Machine-learning estimates, not calculations

ML-estimated r2SCAN+rVV10 run on RbCaF3(100) deposited on Ba2PbO4(112) finished: work of separation (WoS) = 0.76 J/m2
ML-estimated r2SCAN+rVV10 run on Pm-3m PrHg(111) on Fd-3m ScNi2(111) finished: work of separation (WoS) = 2.71 J/m2
ML-estimated r2SCAN+rVV10 run on Sn(100) deposited on CoAl2O4(111) (remark: this method failed a lab check: work of separation) finished: work of separation (WoS) = 1.01 J/m2
ML-estimated r2SCAN+rVV10 run on cubic ZrO2(111) deposited on CaZn2As2(0001) finished: work of separation (WoS) = 0.57 J/m2
ML-estimated r2SCAN+rVV10 run on Nb3Ge(111) deposited on K(111) finished: work of separation (WoS) = 0.97 J/m2
ML-estimated r2SCAN+rVV10 run on Im-3m V(111) on Pm-3m ScPt3(111) finished: work of separation (WoS) = 4.46 J/m2
ML-estimated r2SCAN+rVV10 run on NbB2(0001) deposited on Ge2As2Te5(0001) (remark: this method failed a lab check: work of separation) finished: work of separation (WoS) = 2.14 J/m2
ML-estimated r2SCAN+rVV10 run on BaSb2O6(11-20) deposited on ThSe2(101) finished: work of separation (WoS) = 1.12 J/m2
ML-estimated r2SCAN+rVV10 run on HfTe5(021) deposited on AlTi4N3(0001) finished: work of separation (WoS) = 2.44 J/m2
ML-estimated r2SCAN+rVV10 run on MgPd(110) deposited on ZnTe(110) (remark: this method failed a lab check: work of separation) finished: work of separation (WoS) = 1.07 J/m2
ML-estimated r2SCAN+rVV10 run on CuZn(110)/TiSi2(010) (C54 structure) (remark: this method has passed no lab check, and failed one on pairs that react) finished: interfacial cleavage energy = 2.63 J/m2
ML-estimated r2SCAN+rVV10 run on La(001)/YSi(010) (CrB structure) (remark: this method has passed no lab check, and failed one on pairs that react) finished: interfacial cleavage energy = 1.71 J/m2